Estimates, from a fitted model

For each compound: ML-estimated formation enthalpy per atom [eV/atom]; ML-estimated Debye temperature [kelvins]
calcium gold fluoride (CaAu₂F₈) | -2.0 187
Mg₂V₃ intermetallic | 0.09 406
In₉Co₂ intermetallic | -0.06 206
rhodium monophosphide (RhP) | -0.71 415
NiGe3 | -0.15 358
SmY₁₅Bi₁₀ intermetallic | -0.9 210
samarium neodymium scandium oxide (Sm₀.₃Nd₀.₇ScO₃) [Pnma, no. 62] | -3.9 517
MgK₈O₈Br₂ | -1.5 276
Ta₆Cd₂ intermetallic | 0.06 215
Zr2Sn | -0.66 331
GdAl intermetallic [Fm3̄m, no. 225] | -0.48 283
SbTe [P4/mmm, no. 123] | -0.11 166
Cu2Ge | -0.03 317
WSn₂ intermetallic | 0.10 297
P₀.₄Ti₂.₆O₆ | -3.2 608
GdO2 | -3.3 402
F₄Ir | -1.5 212
NiRh₂ intermetallic | 0.02 462
AuC | 0.56 204
indium oxide iodide (InOI) [I4₁/a, no. 88] | -1.3 171
Dy4TiS4O4 | -3.0 330
Ag₂FeGeS₄ [I4̄2m, no. 121] | -0.42 246
PtSc₂K₂Br₆Cl₄ | -1.8 144
In₂Mg₇ intermetallic | -0.11 279